Machine-learning estimates, not calculations

ML-predicted HSE06 gives Fe on Ti's site next to a vacancy of Sr in tetragonal SrTiO3 a binding energy associated with Fe_Ti(+1) + v_Sr(0) → Fe_Ti–v_Sr(+1) of 0.27 eV.

ML-HSE06 predicts that a complex of a single Cu interstitial and a single F interstitial at nearest-neighbour separation in monoclinic HfO2 has a binding energy when E_F lies at the conduction band's bottom of 0.22 eV.